Machine-learning estimates.

CsBiS (cesium bismuth sulfide) in R-3, #148; ML-r2SCAN+rVV10; E_f: -0.80 eV per atom
SrBiO2Cl in Cmcm, #63, (101) surface, from the bulk band edges; ML-DFT-r2SCAN; ionization potential (IP): 5.37 eV
IrAs3O9 in P-1, #2, Va_O center; ML-r2SCAN with HSE06 band edges (remark: further charges may be stable); (0/-1) charge transition level above the VBM: 2.08 eV
K3Ca2ErO6 in Cc, (010) surface; ML-DFT-r2SCAN; γ_surf: 0.72 J/m²
amorphous 34.2Sc2O3·65.8ZnO; ML-r2SCAN+rVV10 (remark: a learned potential made the glass); elastic modulus (E): 113 GPa
amorphous (Nb2O5)0.696(ZrO2)0.157(HfO2)0.104(B2O3)0.043; ML-DFT-r2SCAN (remark: a learned potential made the glass); static relative permittivity: 22.0
InGaAs2(001)–HfMo2 interface; ML-DFT-r2SCAN; γ_int: 0.33 J/m²
Sc2Si2O7(111) (thortveitite type) with a Mg(0001) overlayer; ML-r2SCAN+rVV10 (remark: this method failed a lab check); W_sep: 0.71 J/m²
amorphous 52.4SiO2·40.6TiO2·7Y2O3; ML-DFT-HSE06 (remark: a learned potential made the glass); predicted Eg (with band tails): 4.51 eV
junction between BaxPb1−xSnO3 (x = 0.5) and KTaO3 on a (001) CaZrO3 substrate; an ML model of a dielectric-dependent hybrid + SOC (remark: this method failed a lab check); conduction band offset of KTaO3 with respect to Ba0.5Pb0.5SnO3: 0.39 eV
BaHfN2 (barium hafnium nitride) in R-3m, #166, (0001) surface; ML-DFT-r2SCAN; ionization potential (IP): 1.58 eV
δ-NbN(100)/c-BN(111)B stack, fit 2; ML-r2SCAN+rVV10 with HSE06 band edges (remark: this method failed a lab check); Schottky barrier height for electrons: 3.58 eV
TeSeO4 in Cc, #9, Cl_Te center; ML-DD-RSH-CAM (remark: further charges may be stable); (+1/0) charge transition level above the VBM: 2.02 eV
Y2NiZr2 in I4/mmm; ML-DFT-r2SCAN; E_f: -0.08 eV per atom
CdMoSi2N4Cl2 in Pc, #7, (010) surface; ML-DFT-r2SCAN; ionization potential (IP): 5.33 eV
LiZrMnAl3Mo4O14 in P1, #1, at 300 K; ML-r2SCAN+U; isotopically pure lattice thermal conductivity: 9.1 W/(m K)